Estimated by a model fitted to DFT

{"formula": "Cu(100) [Fm-3m]/CaMg2Bi2(0001) [P-3m1]", "xc": "estimated r2SCAN+rVV10", "remark": "this method failed a lab check: work of separation", "work of separation [J m⁻²]": 1.53}
{"formula": "CuS2(110) [Pa-3]/LiZnN(110) [F-43m]", "xc": "estimated r2SCAN+rVV10", "remark": "this method failed a lab check: work of separation", "work of separation [J m⁻²]": 1.14}
{"formula": "Mo(100) [Im-3m]/TiGe2(111) [Fddd]", "xc": "estimated r2SCAN+rVV10", "work of separation [J m⁻²]": 4.07}
{"formula": "Cmcm TaB(001) on C2/m Hf2Te(001)", "xc": "estimated r2SCAN+rVV10", "work of separation [J m⁻²]": 2.36}
{"formula": "In(001) [I4/mmm]/TaTe4(110) [P4/mcc]", "xc": "estimated r2SCAN+rVV10", "work of separation [J m⁻²]": 0.59}
{"formula": "BaNb7O9(001) [P4/mmm]/CdTe(100) [F-43m]", "xc": "estimated r2SCAN+rVV10", "remark": "this method failed a lab check: work of separation", "work of separation [J m⁻²]": 0.79}
{"formula": "ScB2(0001) [P6/mmm]/PbS(111) [Fm-3m]", "xc": "estimated r2SCAN+rVV10", "remark": "this method failed a lab check: work of separation", "work of separation [J m⁻²]": 2.74}
{"formula": "TaMoN(001) [P4/nmm]/Ca2V2O7(100) [P-1]", "xc": "estimated r2SCAN+rVV10", "remark": "this method failed a lab check: work of separation", "work of separation [J m⁻²]": 2.08}
{"formula": "BaNbO3(110) [Pm-3m]/LiI(110) [Fm-3m]", "xc": "estimated r2SCAN+rVV10", "remark": "this method failed a lab check: work of separation", "work of separation [J m⁻²]": 1.32}
{"formula": "LaOCl(001) [P4/nmm]/SrHfO3(010) [Pnma]", "xc": "estimated r2SCAN+rVV10", "work of separation [J m⁻²]": 0.69}
{"formula": "GaN(10−10) (wurtzite structure)–Hf(0001) interface", "xc": "estimated r2SCAN+rVV10", "remark": "this method failed its lab check", "work of separation [J m⁻²]": 3.12}
{"formula": "Al(111) [Fm-3m]/Rb2SnCl6(100) [Fm-3m]", "xc": "estimated r2SCAN+rVV10", "remark": "this method failed a lab check: work of separation", "work of separation [J m⁻²]": 0.23}
{"formula": "SrSn(001) [Cmcm]/MoP(10-10) [P-6m2]", "xc": "estimated r2SCAN+rVV10", "work of separation [J m⁻²]": 1.56}
{"formula": "I4/mmm NbGa3(001) on Fm-3m ThGe(100)", "xc": "estimated r2SCAN+rVV10", "work of separation [J m⁻²]": 2.28}
{"formula": "P6/mmm BaAg5(10-10) on Fm-3m NaH(100)", "xc": "estimated r2SCAN+rVV10", "remark": "this method failed a lab check: work of separation", "work of separation [J m⁻²]": 0.59}
{"formula": "Mo2C(110) (ζ-Fe2N structure)–Ir(111) interface", "xc": "estimated r2SCAN+rVV10", "remark": "this method has passed no lab check, and failed one on pairs that react", "work of separation [J m⁻²]": 4.65}
{"formula": "CuAl(001) [C2/m]/LiPd(0001) [P-6m2]", "xc": "estimated r2SCAN+rVV10", "work of separation [J m⁻²]": 3.16}
{"formula": "TiO2(110) (rutile structure)–Cd(0001) interface", "xc": "estimated r2SCAN+rVV10", "remark": "this method failed a lab check: a work of adhesion's change between two substrates", "work of separation [J m⁻²]": 0.82}
{"formula": "Pt2Si(101) [I4/mmm]/Ag(100) [Fm-3m]", "xc": "estimated r2SCAN+rVV10", "work of separation [J m⁻²]": 2.29}
{"formula": "Ti3AlN(111) [Pm-3m]/Ba5Ta4O15(0001) [P-3m1]", "xc": "estimated r2SCAN+rVV10", "remark": "this method failed a lab check: work of separation", "work of separation [J m⁻²]": 1.61}
{"formula": "AlB2(0001) [P6/mmm]/Ir2P(111) [Fm-3m]", "xc": "estimated r2SCAN+rVV10", "work of separation [J m⁻²]": 4.22}
{"formula": "ZrGe2(010) [Cmcm]/TiC(100) [Fm-3m]", "xc": "estimated r2SCAN+rVV10", "work of separation [J m⁻²]": 2.36}
{"formula": "CoSi2(111) [Fm-3m]/Er2O2Se(01-11) [P-3m1]", "xc": "estimated r2SCAN+rVV10", "remark": "this method failed a lab check: work of separation", "work of separation [J m⁻²]": 1.18}
{"formula": "P212121 ZnO2H2(101) on R-3c Al2O3(01-12)", "xc": "estimated r2SCAN+rVV10", "work of separation [J m⁻²]": 1.45}